Machine-learning estimates, not calculations

Within estimated r²SCAN+rVV10, Mo3Te4(01-12) covered by ThRh3(100) is found to have an ideal work of separation (W_sep) of 2.52 J/m².